| formula | space group | functional | estimated band gap [eV] |
|---|---|---|---|
| CeBiTe₃ | Cmcm | ML-HSE06 | 1.06 |
| Cs₂₀IrAs₃S₁₆F₈ | C2 | ML-HSE06 | 1.87 |
| CH₈N₁₀ | P1̄ | ML-HSE06 | 5.61 |
| ordered Ba₀.₈Sr₀.₂S | Pm | ML-HSE06 | 3.10 |